Calculated results with some random noise added

Crystal  Symmetry  Case  Method  Barrier to migration in the [0 0 1] direction [eV]
GeO2  P3121  Ar migration by the interstitial mechanism, α-quartz, charge 0  approximate r²SCAN  0.03
HfO2  Pca21  Co migration by the interstitial mechanism, polar orthorhombic, charge 0, unpaired electrons: 1  approximate r²SCAN  1.71